Approximate values: calculated results with some random noise added.

The approximate HSE06 result for the binding energy of the complex (neutral defects, energy cost of separating the pair) of a substitutional Si impurity next to a substitutional N impurity in cubic diamond (carbon) is about 2.01 eV.
At the approximate HSE06 level, the binding energy of the complex (neutral defects, energy cost of separating the pair) for a Ni interstitial defect next to a substitutional Ga impurity in silicon is about 0.7 eV.
Note on a Cu interstitial defect next to a substitutional C impurity at the O site in alpha-alumina (R-3c) (remark: a level of C_O–Cu_i may be missing): binding energy of the complex (neutral defects, energy cost of separating the pair) with approximate HSE06 is 5.8 eV.
The binding energy of the complex (neutral defects, energy cost of separating the pair) obtained with approximate HSE06 for C on N's site next to Zn on Al's site in wurtzite AlN (P63mc) is 0.98 eV.
